Neural-network predictions for known or invented materials:

With ML-DFT-r2SCAN, we obtain for beryllium in copper at 700 K a grain boundary segregation free energy of -0.4 eV. Calculations on amorphous La43Hf28Si17Zr12 oxide with ML-r2SCAN with HSE06's shift (remark: a learned potential made the glass; this method failed a lab check) yield an estimated Eg (Tauc) of 5.6 eV. With ML-DFT-r2SCAN, we obtain for Ag3TaTe4 (Pm) a heat of formation of -0.2 eV/atom. With ML-DFT-r2SCAN, we obtain for monoclinic Co₃Fe₄MnY₈O₂₄ (Cc) a heat of formation of -2.8 eV/atom. With ML-HSE06 with spin–orbit coupling, we obtain for the MgSSe (68.75% Se)/GaAsSb (25% Sb) interface on AlAs₀.₅₆₂₅P₀.₄₃₇₅(001) (remark: this method failed a lab check) a valence band lineup (MgS₀.₃₁₂₅Se₀.₆₈₇₅ measured from GaAs₀.₇₅Sb₀.₂₅) of -2.3 eV. With ML-r2SCAN+rVV10 with HSE06 band edges, we obtain for P4/mbm Nb3Si2(110) on P42/mnm ZnF2(100) (remark: this method failed a lab check) a Schottky barrier to the conduction band of 1.2 eV. Calculations on orthorhombic InNaBa₃K₂As₄ (Ibam) with ML-r2SCAN+rVV10 yield a rigidity modulus of 16 GPa. With ML-DFT-r2SCAN, we obtain for O dissolved in Co (hcp) at 650 K a grain boundary segregation free energy of -0.9 eV.